Q: What does ML-r2SCAN+rVV10 give for the (01-12) surface of LaAu8Bi3 (space group R3m)?
A: The surface energy σ is 1.00 J/m2.

Task: estimate the ML-DFT (r2SCAN) result for the LiBeGe₁₄Bi(210) surface (space group #216).
Answer: surface energy σ 0.93 J/m2

Task: estimate the ML-DFT (r2SCAN) result for the CsCu₂F₄(001) surface (space group #88).
Answer: surface energy σ 0.23 J/m2

Task: estimate the ML-DFT (r2SCAN) result for the (221) surface of TaBe3 (space group Pm-3m).
Answer: surface energy σ 2.84 J/m2

Task: estimate the ML-DFT (r2SCAN) result for the VMn₂Fe(311) surface (space group #216).
Answer: surface energy σ 2.27 J/m2

Task: estimate the ML-DFT (r2SCAN) result for the CuMnCrSe₄(001) surface (space group #74).
Answer: surface energy σ 0.56 J/m2

Task: estimate the ML-DFT (r2SCAN) result for the BaZnSbTe₄(010) surface (space group #1).
Answer: surface energy σ 0.20 J/m2

Q: What does ML-DFT (r2SCAN) give for the ordered TbSe₀.₅S₀.₅(100) surface (space group #39)?
A: The surface energy σ is 0.84 J/m2.